Machine-learning estimates, not calculations

ML-r2SCAN+rVV10 run on monoclinic HfZrO4(001) [ferroelectric hafnia (100)] on top of orthorhombic Ca3VN3(100) finished: work of separation = 1.57 J/m²